# Properties predicted by machine learning for possibly hypothetical materials

According to ML-HSE, TlGa3Bi4Se4 (space group Cm) has a predicted band-gap energy of 0.7 eV.
At the ML-HSE level, KCr4Tc(SeO)20(Se2HNF2)3(SeN)F2 (space group P1) shows a predicted band-gap energy of 2.4 eV.
According to ML-HSE, Ag3 Mg1 Zn8 (space group No. 156) has a predicted band-gap energy of 0.0 eV.
At the ML-HSE level, C26H24Si6O8 (space group P-1) shows a predicted band-gap energy of 4.4 eV.